Sc₂Ag₂TeS₃ (P2₁2₁2₁, orthorhombic) by ML-r²SCAN shifted to the HSE06 gap => n(0) 2.91